Surrogate-model predictions for real and hypothetical materials (not simulated directly)

ML-HSE06+SOC gives the Ga0.1875In0.8125As/Ga0.4375In0.5625Sb interface grown on In0.5625Ga0.4375Sb(110) (remark: this method failed a lab check) a hole barrier from the first layer into the second of -0.37 eV. ML-HSE06+SOC gives the Ga0.625In0.375As/GaSb0.1875As0.8125 interface grown on In0.125Ga0.875As(001) (remark: this method failed a lab check) a hole barrier from the first layer into the second of -0.13 eV. ML-HSE06+SOC predicts that In0.0625Al0.3125Ga0.625Sb/In0.3125Al0.3125Ga0.375Sb on InAs0.25Sb0.75(001) (remark: this method failed a lab check) has a hole barrier from the first layer into the second of 0.07 eV. ML-HSE06+SOC gives the Ge0.25Si0.75/Ge0.75Si0.25 interface grown on Si0.875Ge0.125(001) (remark: this method failed a lab check) a hole barrier from the first layer into the second of -0.53 eV.